Estimates, from a fitted model

# ML-estimated linear thermal expansion coefficient [10⁻⁶/K]; ML-estimated Debye temperature [K]
Be2H6Fe, 19.5 770
Mn3Al4, 16.8 509
Ga1.1Fe0.9O3, 8.9 580
Mn3.6Ge0.4, 16.0 421
Co7Si, 11.7 474
Rb4Na2Ni3O6, 25.3 243
GdAsSe4, 13.5 196
Sr0.93Ca0.07CO3, 23.1 414
In3GaO6, 8.2 449
SmYbO3, 8.7 395
HfPd0.8Pt0.2, 9.7 221
KY(MoO4)2, 14.3 321
Cs2MgB2H10, 31.3 241
Pb1.7Ca0.001CO2.299, 21.1 196
Sn0.93Cd0.07Se, 17.7 193
Sr8Mg4Ag3N5, 17.1 280
thallium(III) bromide, 34.5 104
RbNaBr2, 39.5 165
cubic K0.9Na0.1F (Fm-3m), 33.8 334
Ag2Cl, 29.6 170
S0.9Se0.1O3, 29.9 260
NaLa(TeO4)2, 11.1 354
CrCu, 12.9 426
YInSe3, 10.9 195